These calculated values have been blurred a little, so none is exact.

Result for magnesium substituted for germanium or silicon at the interface of Si0.5Ge0.5 grown on Si(110) (1.19 x 10^14 cm^-2) (remark: another sort of site lies lower; the alloy is an ordered stand-in), approximate DFT-r2SCAN level, energy on the substitutional site in the fifth atomic layer of Si relative to the main interface site: 0.45 eV.
Approximate DFT-r2SCAN predicts the energy difference, bulk interstitial in GaAs minus principal interface site for O as an interstitial at the interface of GaAs on Ge(110) (1.46×10¹⁴ per cm²) to be 0.75 eV.
Property: relative energy ΔE (substituting for As in GaAs atomic layer 7, main interface site = 0); system: C replacing As at the interface between AlAs and the GaAs(001) substrate (1.56 x 10^14 cm^-2); approximate DFT-r2SCAN value: about 0.42 eV.
Approximate DFT-r2SCAN predicts the energy at the In site in bulk In0.5Al0.5As relative to the main interface site for Si replacing Al or In at the interface of In0.5Al0.5As grown on InP(001) (1.43 x 10^14 cm^-2) to be about 0.23 eV.
The approximate DFT-r2SCAN value of the energy difference, bulk interstitial in Si0.25Ge0.75 minus principal interface site for interstitial hydrogen at the interface of germanium grown on (001)-oriented Si0.25Ge0.75 (1.59 x 10^14 cm^-2) (remark: the alloy is an ordered stand-in) is about -0.08 eV.
Approximate DFT-HSE06 puts the relative energy when substituting for Ge in the bulk-like region of Ge (main interface site = 0) for Si0.5Ge0.5 on Ge(001) with a substitutional Ga impurity (Ge or Si site) at the interface (1.55 x 10^14 cm^-2) (remark: the alloy is an ordered stand-in) at -0.1 eV.
Result for Sb replacing As at the interface between In0.5Al0.5As and the In0.5Ga0.5As(001) substrate (1.44 x 10^14 cm^-2), approximate DFT-r2SCAN level, ΔE (substituting for As in In0.5Al0.5As atomic layer 2, relative to the main interface site): about 0.21 eV.
In the approximate DFT-r2SCAN description of Bi substituting for Ge at the interface between GaAs and the Ge(110) substrate (1.46 x 10^14 cm^-2), the E_rel (substitutional, Ge atomic layer 2, main interface site = 0) is 0.0 eV.
When zinc substituted for germanium or silicon at the interface of Si0.75Ge0.25 grown on Si(110) (1.19 x 10^14 cm^-2) (remark: the alloy is an ordered stand-in) is treated with approximate DFT-r2SCAN, the energy change on moving the impurity from the main interface site to a substitutional site in the third atomic layer of Si is about 0.20 eV.
